Compound, Method, Remark, Result
PbSe (110) on CdP₂ (100), ML-r2SCAN+rVV10 with HSE06 band edges, -, valence-band offset (PbSe minus CdP₂) 0.32 eV
cubic C (100) on Sm₂O₂Te (103), ML-r2SCAN+rVV10 with HSE06 band edges, 4f levels left out, valence-band offset (C minus Sm₂O₂Te) -0.25 eV
GaSb (100) on BaNb₂O₆ (021), ML-r2SCAN+rVV10 with HSE06 band edges, -, valence-band offset (GaSb minus BaNb₂O₆) 4.24 eV
P-3m1 ZrSe2(0001) on Fm-3m KBr(100), ML-r2SCAN+rVV10 with HSE06 band edges, -, valence-band offset (ZrSe₂ minus KBr) 0.73 eV
RbMnF₃ (100) on K₂UO₄ (001), ML-r2SCAN+rVV10 with HSE06 band edges, -, valence-band offset (RbMnF₃ minus K₂UO₄) 0.04 eV
Th₂N₂Te (101) on Ba₅Nb₄O₁₅ (0001), ML-r2SCAN+rVV10 with HSE06 band edges, -, valence-band offset (Th₂N₂Te minus Ba₅Nb₄O₁₅) 3.50 eV
SrAs (101̄0) on cubic C (110), ML-r2SCAN+rVV10 with HSE06 band edges, -, valence-band offset (SrAs minus C) 0.81 eV
ScNbO₄ (110) on SiO₂ (100) [I4̄2d], ML-r2SCAN+rVV10 with HSE06 band edges, -, valence-band offset (ScNbO₄ minus SiO₂) 0.48 eV
Bi₂Se₃O₁₀ (111̄) on NiO (100), ML-r2SCAN+rVV10 with HSE06 band edges, -, valence-band offset (Bi₂Se₃O₁₀ minus NiO) -1.74 eV
HgF₂ (111) on AlSb (111)B, ML-r2SCAN+rVV10 with HSE06 band edges, -, valence-band offset (HgF₂ minus AlSb) -2.44 eV
Sr₃V₂O₈ (011̄2) on ScAl₃N₄ (010) [wurtzite (11-20)], ML-r2SCAN+rVV10 with HSE06 band edges, -, valence-band offset (Sr₃V₂O₈ minus ScAl₃N₄) -1.86 eV
Mg₂Si (111) on Sb₂Te₃ (0001), ML-r2SCAN+rVV10 with HSE06 band edges, -, valence-band offset (Mg₂Si minus Sb₂Te₃) 0.42 eV